Surrogate-model predictions

Crystal	Symmetry	System	Functional	Result
zinc-blende ZnSe	-	W interstitial carrying total charge 0	ML-estimated HSE06	migration enthalpy 1.17 eV
ZnO	P63mc	interstitial Cr [0], wurtzite	ML-predicted HSE06	migration energy 0.95 eV
BAs	-	vacancy-assisted Mo on B sites (with V_B) in the 0 charge state, zinc-blende	ML-estimated r2SCAN	diffusion barrier 3.86 eV
TiO2	P42/mnm	vacancy-mediated P diffusion, rutile, on O's site, paired with a vacancy of O, charge +1	ML-r2SCAN	migration barrier 1.7 eV
SiC	F-43m	Zr on the C site paired with a C vacancy in charge state +4, 3C	ML-predicted HSE06	diffusion barrier 5.51 eV
La2O3	P-3m1	Te(i), q = +6, hexagonal	ML-predicted r2SCAN	energy barrier for diffusion (excluding formation) 2.25 eV
wurtzite GaN	-	Te_N bound to a nearest-neighbour N vacancy carrying total charge +2	estimated HSE06	migration energy 4.41 eV
polar orthorhombic HfO2	-	As on the O site paired with a O vacancy, q = +1	ML-estimated r2SCAN	migration energy 1.95 eV
Al2O3	C2/m	+1 state of N atom at an interstitial site, θ-phase	estimated r2SCAN	activation energy for migration 1.56 eV
LiTaO3	-	Si(i), q = 0, rhombohedral	surrogate r2SCAN	migration enthalpy 0.96 eV
GeO2	P42/mnm	+1 state of In on interstitial sites, rutile	estimated r2SCAN	energy barrier for diffusion (excluding formation) 0.96 eV
Si	Fd-3m	La_Si with a neighbouring V_Si carrying total charge 0, diamond-cubic	ML-HSE06	energy barrier for diffusion (excluding formation) 2.58 eV